| crystal | symmetry | theory | remark | predicted bandgap [eV] |
|---|---|---|---|---|
| CuTlW2O8 | R3 | ML-DFT-HSE06 | - | 1.5 |
| Li2NiRuO4 | C2/m | ML-DFT-HSE06 | - | 1.7 |
| Mg9Al3Mo2N14 | F-43m | ML-DFT-HSE06 | - | 0.1 |
| FeCo2O5 | Pbam | ML-DFT-HSE06 | - | 1.9 |
| LaNdRhIrO6 | Cm | ML-DFT-HSE06 | 4f levels left out | 2.0 |
| Gd2CuP2O | C2/m | ML-DFT-HSE06 | - | 0.1 |
| Nd2SnS3O2 | P3m1 | ML-evGW0 | 4f levels left out | 2.8 |
| Tl2SnH2CS4 | I-4 | ML-DFT-HSE06 | - | 2.4 |
| Ba3CoO4 | Pnnm | ML-DFT-HSE06 | - | 3.1 |
| Ag2GaSbTe4 | Pmn2_1 | ML-DFT-HSE06 | - | 0.8 |
| LaSc(BO3)2 | R-3 | ML-DFT-HSE06 | - | 6.5 |
| La2HfO5 | Pnma | ML-DFT-HSE06 | - | 5.5 |
| SrLaAgSe3 | C2/m | ML-DFT-HSE06 | - | 1.5 |
| CaCoHf2N4 | P1 | ML-DFT-HSE06 | - | 1.5 |
| ScTi3S6 | P-1 | ML-DFT-HSE06 | - | 0.8 |
| Ni3CrMo2O12 | P-1 | ML-GW (G₀W₀@r2SCAN) | - | 3.0 |
| SrAgAs | P-62m | ML-DFT-HSE06 | - | 0.1 |
| Cr3(AsO4)4 | Cccm | ML-DFT-HSE06 | - | 0.4 |
| Ti3Au2Zn4 | C2/m | ML-DFT-HSE06 | - | 0.0 |
| NiSnTaO6 | P42nm | ML-DFT-HSE06 | - | 1.7 |
| TaNbRe2O12 | R3 | ML-G0W0 with spin-orbit coupling | - | 4.3 |
| Mg3ScMn3CoF17 | C2/c | ML-DFT-HSE06 | - | 4.3 |
| YBi2GaO6 | R3 | ML-DFT-HSE06 | - | 4.2 |
| BaMgCl5 | Cc | ML-DFT-HSE06 | - | 2.2 |